Estimated by a model fitted to DFT

| Compound | Symmetry | System | Method | Result |
|---|---|---|---|---|
| tetragonal tin monoxide | - | W(Sn)–O(Sn) | ML-predicted hybrid DFT (HSE06) | binding energy (positive if they attract) (O_Sn(0) + W_Sn(+2) → O_Sn–W_Sn(+2)) 0.48 eV |
| HfO2 | Pca21 | Na on Hf's site next to interstitial Cu | ML-hybrid DFT (HSE06) | binding energy (positive if they attract) (Fermi level at the conduction band's bottom) -0.13 eV |